Neural-network predictions for known or invented materials.

[ML-r2SCAN+D3] amorphous Ge20Te49Se31 (remark: a learned potential made the glass): predicted bandgap without tail states = 1.16 eV
[ML-r2SCAN+rVV10] amorphous Ga2O3-SiO2-MgO (molar ratio 35.1:41.9:23) (remark: a learned potential made the glass): Young's modulus (Y) = 93 GPa